Estimates, from a fitted model

For each compound: ML-estimated linear thermal expansion coefficient [10⁻⁶/K]; ML-estimated Debye temperature θ_D [kelvins]; ML-estimated bulk modulus [GPa]
Ba4YCr3O10 [Cm, no. 8] | 11.1, 390, 120
Ba2TbNb2BO10 | 9.4, 390, 110
Zr0.2Nb0.8C0.99 | 7.6, 770, 280
GeAl4C4 | 7.4, 720, 170
Rh1.31Cr1.69 | 10.8, 440, 200
Ti0.9Nb0.1 | 9.9, 320, 100
KAlGeO4 | 11.5, 410, 53
NiB2 | 8.6, 740, 240